Estimates from a network trained on simulations for materials that may not exist.

* Th4UGe3 in I4/mcm: ML-GGA-PBEsol modulus of elasticity in shear 38.1 GPa
* Rh3Zn2Si in P-3m1: ML-r²SCAN modulus of elasticity in shear 98 GPa